Estimates for ideal, clean interfaces

Formula	Functional	Remark	Work of separation [J/m²]
rhombohedral PdCoO2(0001) grown on CsCl-type YbPd(111)	surrogate r²SCAN+rVV10	-	4.04
tetragonal AlInAs2(001) [zincblende (100)] grown on cubic InAs(110)	surrogate r²SCAN+rVV10	-	0.65
interface between Ca(001) and BeO(10−10)	surrogate r²SCAN+rVV10	this method failed a lab check: a work of adhesion's change between two substrates	0.53
Pa-3 PdAs2(111) on R-3m TlSbTe2(0001)	surrogate r²SCAN+rVV10	this method failed a lab check: work of separation	0.82